Machine-learning estimates, not calculations

With ML-estimated HSE06 hybrid DFT, we obtain for Re on Hf's site next to interstitial C in monoclinic HfO2 (space group P21/c) a binding energy (Re$_{Hf}^{+1}$ + C$_{i}^{-1}$ ⇌ (Re$_{Hf}$–C$_{i}$)$^{0}$, positive means attraction) of 1.5 eV.